Values estimated by a neural network for real and hypothetical materials (not first-principles results).

Si7Ge4As5 (space group Pbca), Ge and Si on each other's sites, charge: 0
functional: ML-r²SCAN
energy to exchange two nearby atoms: -0.1 eV

InC₄ (space group Pnnm), pair of C_In and In_C antisite defects, charge: 0
functional: ML-r²SCAN
energy to exchange two nearby atoms: 5.4 eV

SrSnO₃ (space group Pnma), pair of Sr_Sn and Sn_Sr antisite defects, charge: 0
functional: ML-r²SCAN
energy to exchange two nearby atoms: 4.2 eV

Li2YAmTi4O12 (space group P2/c), Li and Am on each other's sites, charge: 0
functional: ML-r²SCAN
energy to exchange two nearby atoms: 1.2 eV

Zr₄Co₄Ge₇ (space group I4/mmm), pair of Co_Ge and Ge_Co antisite defects, charge: 0
functional: ML-r²SCAN
energy to exchange two nearby atoms: 1.8 eV

Al₂TeSe₂ (space group I4₁md), pair of Al_Te and Te_Al antisite defects, charge: 0
functional: ML-r2SCAN+rVV10
energy to exchange two nearby atoms: 5.4 eV

BGa₃P₄ (space group P4̄3m), pair of Ga_B and B_Ga antisite defects, charge: 0
functional: ML-r²SCAN
energy to exchange two nearby atoms: 0.0 eV

Sr3AlP3 (space group Cmce), Al and Sr on each other's sites, charge: 0
functional: ML-r2SCAN+rVV10
energy to exchange two nearby atoms: 3.6 eV

Na₂Y₅B₈ (space group P3̄m1), pair of Na_Y and Y_Na antisite defects, charge: 0
functional: ML-r²SCAN
energy to exchange two nearby atoms: 1.5 eV

Na₂H₄TeO₆ (space group C2/m), pair of Te_Na and Na_Te antisite defects, charge: 0
functional: ML-r²SCAN
energy to exchange two nearby atoms: 3.8 eV

Ti₃SiO (space group Cmcm), pair of Si_Ti and Ti_Si antisite defects, charge: 0
functional: ML-r²SCAN
energy to exchange two nearby atoms: 4.6 eV

PdAu3 (space group Pm-3m), Pd and Au on each other's sites, charge: 0
functional: ML-r²SCAN
energy to exchange two nearby atoms: 0.5 eV